The following values are all machine-learning estimates of the named functional's results, rather than calculations or measurements. Some random noise has been added.

The segregation energy (minimum dopant energy over interface sites minus its energy within the semiconductor) for As occupying one Si site at the junction of Zr5Te4 and Si(110) (remark: an idealized interface), according to surrogate r2SCAN, is about -1.11 eV.
Going by surrogate r2SCAN+rVV10, the impurity-modified work of separation for the In(101)/baddeleyite-type ZrO2(001) boundary decorated with 1/4 ML of N (remark: this method failed a lab check: a work of adhesion's change between two substrates) should be 1.0 J/m2.
The predicted work of separation after relaxation for the Ru(0001)/RuO2(101) (rutile structure) interface with a sheet density of 8.2e14 Cr atoms per cm² (remark: this method has passed no lab check, and failed one on pairs that react), using surrogate r2SCAN+rVV10, is 3.51 J/m2.
The surrogate HSE06 data give the pairwise binding energy for the 1NN complex of a single Ti atom replacing Sc with a single Ru interstitial in bixbyite Sc2O3 (remark: all defects neutral) as 0.66 eV.
Applied to the Zr-on-Si substitution with H at a site normally held by Ge as its nearest neighbour in SiGe, ordered as zinc blende (the real alloy is random) (remark: all defects neutral), surrogate HSE06 gives the defect-defect binding energy as 2.8 eV.
The table lists the surrogate HSE06 neutral complex binding energy for a defect pair in tetragonal SrTiO3 with C on the Sr sublattice next to Bi substituting for O as about 6.06 eV.
Within the surrogate HSE06 approximation, the stepwise interstitial binding energy for interstitial Cl trapped by a vacant site bordered by one C in substitutional positions in Ge (remark: all defects neutral) takes the value 2.9 eV.
The surrogate HSE06 functional places the binding energy (energy released when two neutral defects form a neutral pair) for monolayer WS2 containing one Hf atom adsorbed on the sheet and an empty W lattice site as nearest neighbours at 7.4 eV.
With exchange and correlation described by surrogate r2SCAN+rVV10, the relaxed interfacial work of separation for the Pd(111)/KTaO3(110) (cubic perovskite structure) stack with Cl at an areal density of 13.4 nm^-2 between the layers (remark: this method failed a lab check: a work of adhesion's change between two substrates) is 0.7 J/m2.
We consider the O interstitial at the Si(111) face beneath a layer of YGe (CrB type) (remark: an idealized interface), for which the surrogate r2SCAN dopant segregation energy (best interface site relative to the semiconductor interior, negative if the interface is preferred) is about -2.33 eV.
What does surrogate HSE06 give for the pairwise binding energy of a pair of adjacent defects in Ge comprising interstitial Au and an interstitial Co atom (remark: all defects neutral)? 0.5 eV.
The surrogate HSE06 value of the attachment energy (one extra neutral interstitial joining a neutral cluster, positive if bound) for one N atom in an interstitial position added to a vacancy whose nearest neighbours include four N in silicon is about 1.65 eV.
Our surrogate r2SCAN estimate of the segregation energy (energy change on moving the dopant from inside the semiconductor to its most stable interface site) for the Zr5Te4/Si(110) interface with Se substituting for Si (remark: an idealized interface) is -2.12 eV.
